Zn2YO2N (Cmc21) was studied in ML-DFT (r2SCAN), where its formation energy equals -1.83 eV per atom.

CsIn3O2 (C2/m) was studied in ML-hybrid DFT (HSE06), where its formation energy equals -0.98 eV per atom.

Within ML-hybrid DFT (HSE06), Al7In7Sn7PbF45 (P2/m) is found to have a formation energy of -2.77 eV per atom.

Within ML-r2SCAN+rVV10, In16Bi8Se9S27 (P-3m1) is found to have a formation energy of -0.63 eV per atom.